To the reader: each result here is what a machine-learned model estimates the named functional would give, not a calculation or measurement. Some random noise has been added.

If you need the neutral-pair binding energy for the 1NN complex of H at an interstitial site with the Mn_i defect in SiGe, ordered as zinc blende (the real alloy is random), ML-predicted HSE06 gives 1.3 eV.
Using ML-predicted HSE06, we find that the pairing energy (isolated neutral defects minus neutral pair, positive if bound) for a pair of adjacent defects in Si comprising substitutional Zn on the Si site and one Al atom in an interstitial position is about 2.04 eV.
At the ML-predicted HSE06 level, the complex binding energy (sum of the two neutral formation energies minus that of the neutral pair) for Sn on the Ge sublattice and the Li_i defect side by side in SiGe is about 0.03 eV.
[ML-predicted HSE06] The neutral-pair binding energy for a pair of adjacent defects in Si comprising substitutional Sb and C at a site normally held by Si is 0.2 eV.
In ML-predicted HSE06, the neutral complex binding energy associated with one Ca atom in place of a host Ge atom in the first coordination shell of the Mn interstitial in SiGe, ordered as zinc blende (the real alloy is random) is 2.20 eV.
Going by ML-predicted HSE06, the binding energy (energy released when two neutral defects form a neutral pair) for substitutional Nb on the Si site with In substituting for Si as its nearest neighbour in SiGe (F-43m) should be 1.4 eV.
Applied to interstitial Zn and a substitutional B atom side by side in germanium, ML-predicted HSE06 gives the neutral-pair binding energy as 1.3 eV.
We report the ML-predicted HSE06 incremental binding energy (separate cluster and interstitial minus the combined complex, all neutral) for an extra Au atom between lattice sites held at a vacancy with two In on neighbouring lattice sites in germanium as about 3.65 eV.
